rhombohedral Sb<sub>3</sub>AsSe<sub>6</sub> (R3), interchange of one Sb atom and one As atom, charge: 0 | ML-r2SCAN | energy to exchange two nearby atoms -0.01 eV
monoclinic ScSbSe<sub>3</sub> (P2<sub>1</sub>/m), interchange of one Sb atom and one Sc atom, charge: 0 | ML-r2SCAN | energy to exchange two nearby atoms 0.24 eV
tetragonal Zr<sub>3</sub>SnO<sub>8</sub> (I-42m), interchange of one Sn atom and one Zr atom, charge: 0 | ML-r2SCAN | energy to exchange two nearby atoms 0.30 eV
orthorhombic BiMg<sub>2</sub>O<sub>2</sub>(NO<sub>4</sub>) (Cmcm), interchange of one Bi atom and one Mg atom, charge: 0 | ML-r2SCAN | energy to exchange two nearby atoms 2.18 eV
LaSbTe3 (P2/m), La and Sb on each other's sites, charge: 0 | ML-r2SCAN+rVV10 | energy to exchange two nearby atoms 0.02 eV
lithium niobite (LiNbO<sub>2</sub>), interchange of one Nb atom and one Li atom, charge: 0 | ML-r2SCAN | energy to exchange two nearby atoms 6.61 eV
tetragonal KLi<sub>2</sub>SbS<sub>4</sub> (I-42m), interchange of one Li atom and one Sb atom, charge: 0 | ML-r2SCAN+rVV10 | energy to exchange two nearby atoms 2.72 eV
orthorhombic Mn<sub>3</sub>GeO<sub>8</sub> (Immm), interchange of one Ge atom and one Mn atom, charge: 0 | ML-r2SCAN | energy to exchange two nearby atoms -0.01 eV
Sr2Ca4Ga7Ge7Pd4 (R-3m), Pd and Ge on each other's sites, charge: 0 | ML-r2SCAN | energy to exchange two nearby atoms 0.56 eV
trigonal Nb<sub>10</sub>Si<sub>6</sub>C (P-31m), interchange of one Nb atom and one Si atom, charge: 0 | ML-r2SCAN | energy to exchange two nearby atoms 3.82 eV
hexagonal CaCo<sub>6</sub>P<sub>4</sub> (P-6m2), interchange of one Co atom and one Ca atom, charge: 0 | ML-r2SCAN | energy to exchange two nearby atoms 3.60 eV
orthorhombic K<sub>2</sub>Rb<sub>4</sub>Mg<sub>3</sub>In<sub>3</sub>F<sub>21</sub> (Imma), interchange of one In atom and one Mg atom, charge: 0 | ML-r2SCAN | energy to exchange two nearby atoms 0.55 eV
hexagonal Ce<sub>3</sub>TiSb<sub>5</sub> (P6<sub>3</sub>/mcm), interchange of one Ce atom and one Ti atom, charge: 0 | ML-r2SCAN+rVV10 | energy to exchange two nearby atoms 2.50 eV
monoclinic Ca<sub>2</sub>P<sub>2</sub>S<sub>6</sub> (P2<sub>1</sub>/c), interchange of one P atom and one S atom, charge: 0 | ML-r2SCAN | energy to exchange two nearby atoms 4.14 eV
orthorhombic ordered Na<sub>0.5</sub>Li<sub>1.5</sub>Ge (Pnma), interchange of one Na atom and one Ge atom, charge: 0 | ML-r2SCAN | energy to exchange two nearby atoms 1.21 eV
tetragonal CoCrP2Sr (I-4m2), pair of Cr_Sr and Sr_Cr antisite defects, charge: 0 | ML-r2SCAN | energy to exchange two nearby atoms 4.60 eV